Estimates, from a fitted model

For each compound: ML-estimated Knoop hardness [HV]; ML-estimated Debye θ [K]; ML-estimated volume per atom [Å³]; ML-estimated total thermal conductivity [W/(m K)]
Mn2Sb0.9Ge0.1 is 244 252 17.4 3.2
Ta4Al0.25Ga0.75O3 is 1012 341 13.1 5.3
TiSe4 is 133 186 24 1.5
ScSb3 is 210 217 25 17
Co1.76Cr0.24FeGe is 610 408 11.9 27
AgYSrS3 is 230 279 23 1.4
TbK3P2S8 [P21/c, No. 14] is 151 221 26 0.9
Ag2SnAs2S6 [P-3, No. 147] is 82 203 22 0.56